Within ML-r2SCAN, SrCa5As2P12Rh21 (space group P3m1) is found to have a gravimetric heat capacity at constant volume (298 K) of 0.312 J g⁻¹ K⁻¹. Pd31CeSe7 (space group R3m) was studied in ML-r2SCAN+rVV10, where its reflectance (λ = 450 nm) equals 51.1 %. Within ML-r2SCAN, Hf2ScZnNi (space group Pmm2) is found to have a minimum plasma frequency of 1.95 eV. TiHfSi2Sb2 (space group P4mm) was studied in ML-r2SCAN, where its estimated fundamental gap including spin–orbit effects equals 0.00 eV. PdZnCuF6 (space group C2/c) was studied in ML-r2SCAN+U, where its SOC-corrected formation energy equals -1.94 eV atom⁻¹. Within ML-HSE06, on the structure from r2SCAN+U, of the electrons alone, at long wavelengths, MoO5As (space group Cc) is found to have an optical index n of 2.00. Within ML-r2SCAN+rVV10 shifted to the HSE06 gap, Tb2BaTe4 (space group Pnma) is found to have a refractive index at 589 nm for light polarized along c of 3.21. Within ML-r2SCAN, Cu4Ti4Zr6Hf3 (space group P4mm) is found to have a daylight transmission at 10 nm thickness of 19.3 %. Within ML-r2SCAN, Zn6Rh2La (space group P6/mmm) is found to have an interband part of Im ε(ω) at a photon energy of 2 eV of 14.5. CrGaSc2S6 (space group R3) was studied in ML-r2SCAN, where its electron effective mass in the ab plane equals 1.41 mₑ. salt of tartar (K2CO3) (space group P6_3/mmc) was studied in ML-r2SCAN, where its estimated slope of the minimum direct gap vs. ln(V/V0) equals -4.71 eV. Within ML-r2SCAN+rVV10, Cu2SmPrP2O2 (space group P4/nmm) (remark: 4f moments left out) is found to have a total magnetic moment per atom of 0.000 μ_B/atom.